formula  space group  system  functional  remark  result
BaRaNiMoF12  R-3m  -  ML-r2SCAN+U  -  net magnetic moment μ 0.108 μB per atom
Li5 O5 Ta1  C2/m, #12  Mg-on-Ta substitution, optimal growth conditions for forming the defect  ML-r2SCAN with HSE06 band edges  further charges may be stable  formation energy (charge +2, Fermi level at VBM) 1.94 eV
Al2 I8 Ti1  Pnnm, #58  -  ML-r2SCAN+U+rVV10  -  average phonon wavenumber 123 cm^-1
YbPt6Ge6  P4mm  -  ML-DFT (r2SCAN)  -  imaginary dielectric function ε$_2$ (interband only) at 1.25 eV 27.4
Sn4 Sr3 W4  Cm, #8  -  ML-DFT (r2SCAN)  -  imaginary dielectric function ε$_2$ (interband only) at 1.25 eV 16.8
As2 Ge1 O7  C2, #5  -  ML-hybrid DFT (HSE06)  -  electronic polarizability 12.1 Å³ per formula unit
amorphous Co$_{67}$Mo$_{12}$Ge$_{10}$B$_{11}$  -  -  ML-DFT (r2SCAN)  a learned potential made the glass  average coordination number 12.1
Cu8 Ir4 La1  I4/mmm, #139  -  ML-DFT (r2SCAN)  -  Re ε$_r$ at 633 nm wavelength -3.4
Ag2 Ba1 Se1 Si1 Te3  P1, #1  -  ML-r2SCAN + SOC  -  linear spin-splitting coefficient for holes 0.3711 eV Å
Li3Cu2O4  C2/m  -  ML-DFT (r2SCAN)  -  elastic constant C$_{12}$ 54 GPa
Fe1 O1 Se6 Y4  C222, #21  -  ML-DFT (r2SCAN)  -  vibrational Helmholtz free energy at 600 K -171 meV/atom
Au1 Te8 Zr4  F$\bar{4}$3m, #216  -  ML-r2SCAN+rVV10  -  DOS at the Fermi level 0.394 per eV per atom